Properties predicted by machine learning for materials that may not exist (not calculations)

ML-r²SCAN+U run on Gd2SiO5 in Pm finished: birefringence at a wavelength of 589 nm = 0.037
ML-r²SCAN run on Mn4Fe3Al in Cm finished: solar energy absorption of an opaque layer = 40.6 %
ML-r²SCAN run on CuPdB in Cmcm finished: ε2^inter(0.5 eV) = 30.6
ML-r²SCAN run on Sr2Ca3La in Cmmm finished: ρλ product along the best axis = 33.8 ×10⁻¹⁶ Ω m²